{"compound": "Tl2BiLaSe4", "space_group": "P2/m", "method": "ML-r²SCAN+rVV10", "electron density of states mass [m_e]": 0.29}
{"compound": "SrCd2S3", "space_group": "Immm", "method": "ML-r²SCAN", "electron density of states mass [m_e]": 0.239}
{"compound": "SrAl2P2CO11", "space_group": "No. 1", "method": "ML-r²SCAN", "electron density of states mass [m_e]": 3.1}
{"compound": "Na2Li2TiTe4", "space_group": "C222", "method": "ML-r²SCAN+rVV10", "electron density of states mass [m_e]": 2.65}
{"compound": "InB8H8Br4N2", "space_group": "No. 6", "method": "ML-r²SCAN+rVV10", "electron density of states mass [m_e]": 2.9}
{"compound": "Ag2ScF5", "space_group": "No. 15", "method": "ML-r²SCAN", "electron density of states mass [m_e]": 0.62}
{"compound": "LaPTeSe3", "space_group": "No. 2", "method": "ML-r²SCAN+rVV10", "electron density of states mass [m_e]": 1.04}
{"compound": "C9H10N2Se", "space_group": "No. 1", "method": "ML-r²SCAN+rVV10", "electron density of states mass [m_e]": 4.6}
{"compound": "Na(H2SO3)(HSO3)", "space_group": "No. 7", "method": "ML-r²SCAN", "electron density of states mass [m_e]": 7.3}
{"compound": "Bi3AsF6", "space_group": "No. 57", "method": "ML-r²SCAN", "electron density of states mass [m_e]": 0.75}
{"compound": "Ac2Be5HgSbH2I13", "space_group": "No. 2", "method": "ML-r²SCAN", "electron density of states mass [m_e]": 1.84}
{"compound": "Cs2MgSnF6", "space_group": "No. 146", "method": "ML-r²SCAN", "electron density of states mass [m_e]": 2.31}